Estimates, from a fitted model

The ML-estimated elastic constant C12 of intermetallic Er$_{0.3}$Pt$_{0.7}$ is roughly 134 GPa.
Note that the room-temperature ML-estimated elastic stiffness c_12 of GaP$_{3}$Zn$_{3}$ is 44.3 GPa.
Nominal ML-estimated elastic constant C12 of intermetallic Al$_{0.68}$Fe$_{0.12}$Co$_{6.32}$W$_{0.88}$: 168 GPa